Estimated by a model fitted to DFT

Si, Sc on a lattice site next to a Si vacancy by ML-predicted HSE → E_bind (Fermi level at the valence band maximum, energy released on pairing) 2.48 eV
α-quartz SiO2 (P3221), I-for-O substitution next to the H interstitial by ML-estimated HSE (remark: shallow levels aren't counted) → (0/-1) level's depth below the conduction band minimum 0.08 eV